Machine-learning estimates, not calculations

tetragonal MnIr (110)/hexagonal Hf (0001) interface by ML-predicted r2SCAN+rVV10 -> work of separation 4.9 J m⁻²
Fm-3m NiSi2(111) on P21/c BaO2H2(001) by ML-predicted r2SCAN+rVV10 (remark: this method failed a lab check: work of separation) -> work of separation 1.1 J m⁻²
cubic LaZn (110)/bcc K (110) interface by ML-predicted r2SCAN+rVV10 -> work of separation 0.5 J m⁻²
Fe(110) on ZrC(110) (rock salt structure) by ML-predicted r2SCAN+rVV10 (remark: this method has passed no lab check, and failed one on pairs that react) -> work of separation 4.5 J m⁻²
Fm-3m Ir(111) on P63/mmc ZrNi3(0001) by ML-predicted r2SCAN+rVV10 -> work of separation 5.5 J m⁻²
tetragonal Pd4Se (110)/orthorhombic LaOS (110) interface by ML-predicted r2SCAN+rVV10 (remark: this method failed a lab check: work of separation) -> work of separation 1.9 J m⁻²
I4/mmm TiGa3(001) on F-43m CdSe(100) by ML-predicted r2SCAN+rVV10 (remark: this method failed a lab check: work of separation) -> work of separation 1.6 J m⁻²
tetragonal TiAl3 (101)/hexagonal LaZn5 (10-10) interface by ML-predicted r2SCAN+rVV10 -> work of separation 2.8 J m⁻²
Im-3m V(110) on C2/c Ta2O5(100) by ML-predicted r2SCAN+rVV10 (remark: this method failed a lab check: work of separation) -> work of separation 2.7 J m⁻²
tetragonal TiAl3 (101)/orthorhombic YGe3 (010) interface by ML-predicted r2SCAN+rVV10 -> work of separation 3 J m⁻²
fcc Pt (111)/rhombohedral Ni3Se2 (01-12) interface by ML-predicted r2SCAN+rVV10 -> work of separation 2.1 J m⁻²
MAX-phase Ti2GaN (0001)/orthorhombic Ca2Sn (001) interface by ML-predicted r2SCAN+rVV10 (remark: this method failed a lab check: work of separation) -> work of separation 2.1 J m⁻²
hexagonal MoTe2 (0001)/rhombohedral NaScO2 (10-14) interface by ML-predicted r2SCAN+rVV10 -> work of separation 0.4 J m⁻²
fcc Pb (100)/tetragonal Ti5Se4 (110) interface by ML-predicted r2SCAN+rVV10 -> work of separation 0.7 J m⁻²
C2/m Pt3Si(10-1) on R-3m LiRhO2(10-14) by ML-predicted r2SCAN+rVV10 (remark: this method failed a lab check: work of separation) -> work of separation 2.2 J m⁻²
rhombohedral NaNO3 (10-11)/cubic MgAl2O4 (111) interface by ML-predicted r2SCAN+rVV10 -> work of separation 1.2 J m⁻²
Nb(110) on ThO2(110) (fluorite structure) by ML-predicted r2SCAN+rVV10 (remark: this method failed a lab check: a work of adhesion's change between two substrates) -> work of separation 1.4 J m⁻²
Zr-terminated orthorhombic perovskite-structured SrZrO3 (010) covered by Be (0001) by ML-predicted r2SCAN+rVV10 (remark: this method failed a lab check: a work of adhesion's change between two substrates) -> work of separation 1.2 J m⁻²
AlB2-type YbSi2 (11-20)/marcasite-type CuSe2 (010) interface by ML-predicted r2SCAN+rVV10 -> work of separation 1.1 J m⁻²
C15 LuIr2 (111)/orthorhombic IrGe (101) interface by ML-predicted r2SCAN+rVV10 -> work of separation 3.7 J m⁻²
α-BiTaO4 (110)/monoclinic ZnV2O6 (001) interface by ML-predicted r2SCAN+rVV10 -> work of separation 1.3 J m⁻²
D03 LaMg3 (110)/orthorhombic VB (010) interface by ML-predicted r2SCAN+rVV10 -> work of separation 2.9 J m⁻²
Pm-3m MgAu(111) on P6422 TaSi2(0001) by ML-predicted r2SCAN+rVV10 -> work of separation 2.5 J m⁻²
tetragonal Ga2AsP (112) [zincblende (110)]/monoclinic Cu2GeSe3 (010) interface by ML-predicted r2SCAN+rVV10 -> work of separation 1.5 J m⁻²